ML-r2SCAN gives Au2Rh3Pd4CuFe6Al2 in R-3m a square root of the mean-square Fermi velocity of 4.64 ×10⁵ m/s.

ML-r2SCAN gives Ag2Pt7Sr3 in R-3m a square root of the mean-square Fermi velocity of 3.92 ×10⁵ m/s.

ML-r2SCAN predicts that In2NiMg5 in I4/mmm has a square root of the mean-square Fermi velocity of 9.4 ×10⁵ m/s.

ML-r2SCAN gives La3PtZn2 in P41212 a square root of the mean-square Fermi velocity of 2.47 ×10⁵ m/s.

ML-r2SCAN gives ZnWPd2 in P4/mmm a square root of the mean-square Fermi velocity of 6.40 ×10⁵ m/s.

ML-r2SCAN gives Ga2Zn2Au4Y3 in P-3m1 a square root of the mean-square Fermi velocity of 5.63 ×10⁵ m/s.

ML-r2SCAN gives Al2Ru6La3 in Im-3m a square root of the mean-square Fermi velocity of 2.78 ×10⁵ m/s.

ML-r2SCAN+rVV10 predicts that Ag2SiSbP4 in I4/mmm has a square root of the mean-square Fermi velocity of 5.99 ×10⁵ m/s.

ML-r2SCAN predicts that RuAu12Sc4 in Im-3m has a square root of the mean-square Fermi velocity of 4.41 ×10⁵ m/s.

ML-r2SCAN gives Zn14InGa8Cu in R-3m a square root of the mean-square Fermi velocity of 9.3 ×10⁵ m/s.

ML-r2SCAN predicts that Y3CuO in Cmcm has a square root of the mean-square Fermi velocity of 2.57 ×10⁵ m/s.

ML-r2SCAN predicts that La3Au7Cr4 in C2/m has a square root of the mean-square Fermi velocity of 3.19 ×10⁵ m/s.

ML-r2SCAN+rVV10 predicts that Bi2BaSb in P4/mmm has a square root of the mean-square Fermi velocity of 10.0 ×10⁵ m/s.

ML-r2SCAN predicts that Sn2Au4MgSc in R-3m has a square root of the mean-square Fermi velocity of 7.86 ×10⁵ m/s.

ML-r2SCAN predicts that Ga4AuPdY2 in C2/c has a square root of the mean-square Fermi velocity of 5.61 ×10⁵ m/s.

ML-r2SCAN gives Al2NiTb in Cmcm a square root of the mean-square Fermi velocity of 5.05 ×10⁵ m/s.